Compound; Symmetry; Functional; Remark; Estimated bandgap [eV]
Cd3SrGa2Sb2O12; #160; ML-evGW0; -; 3.29
LiInZrBr6; #163; ML-DFT-HSE06; -; 2.16
BeH2; P42/mnm; ML-DFT-HSE06; -; 4.77
YMnNb2P4; #63; ML-DFT-HSE06; -; 0.00
Mg2Be3HgAu4F30; #115; ML-DFT-HSE06; -; 2.96
HgNpTeI; #51; ML-HSE06+D3; -; 1.23
Pr2VSbO8; P21; ML-PBE0; 4f levels left out; 5.32
CsYZrO4; #57; ML-DFT-HSE06; -; 5.11
Cs2AgNiCl6; P-3m1; ML-DFT-HSE06; -; 0.04
Ga2SiO3; Cmc21; ML-DFT-HSE06; -; 0.85
Cs2Cd3Te4; #72; ML-DFT-HSE06; -; 2.52
Hg(SeH)Cl; P63mc; ML-DFT-HSE06; -; 2.16
BaCa3S2O2; #15; ML-HSE06 with spin-orbit coupling; -; 3.64
Ba5Ti2O9; #136; ML-DFT-HSE06; -; 4.00
TmScIn4Fe2S12; #14; ML-DFT-HSE06; 4f levels left out; 2.10
MgBeCdSe3; #36; ML-DFT-HSE06; -; 3.06
C14H16O5; #28; ML-DFT-HSE06; -; 4.17
Nb2OsPtSn2; #122; ML-DFT-HSE06; -; 1.14
Rb2Cd3Cl8; #12; ML-DFT-HSE06; -; 5.08
SrScCrGaO5; #62; ML-DFT-HSE06; -; 3.06
RbLuMgS3; #63; ML-DFT-HSE06; -; 3.92
Ta7Se2S28; #1; ML-HSE06+D3; -; 0.86
RbLa2VO6; #9; ML-G0W0 with spin-orbit coupling; -; 5.31
CuNdIrS4; #91; ML-DFT-HSE06; 4f levels left out; 0.82